Machine-learning estimates, not calculations

When tetragonal Ta2Se(001) covered by cubic VN(100) is calculated with surrogate r2SCAN+rVV10, the work of separation is 0.8 J/m².
When Pnma NiGe(101) on I-42m Cu2CdGeSe4(001) is calculated with surrogate r2SCAN+rVV10 (remark: this method failed a lab check: work of separation), the work of separation is 1.2 J/m².
We ran surrogate r2SCAN+rVV10 on tetragonal CdSnAs2(101) covered by SiC(110) [F-43m] and found that its work of separation is 1 J/m².
We ran surrogate r2SCAN+rVV10 on I4/m Ta4N5(001) on P42/mcm AgTaF6(001) (remark: this method failed a lab check: work of separation) and found that its work of separation is 1.4 J/m².